Surrogate-model predictions

polar orthorhombic HfO2, complex of Si substituting for Hf and a Fe interstitial
functional: ML-estimated HSE06
complex binding energy for total charge -3: 0.94 eV